amorphous Nb1O1.52N0.65 on Si; ML-r2SCAN with hybrid band edges (remark: a learned potential made the glass; this method failed a lab check); conduction-edge offset (Nb1O1.52N0.65 relative to Si): -0.2 eV
amorphous SiO2/HfO2 with an oxide layer of 75% Ba and 25% Sn; ML-r2SCAN (remark: a learned potential made the glass; this method failed a lab check; the HfO2 is largely crystalline); V_th shift: -1.10 V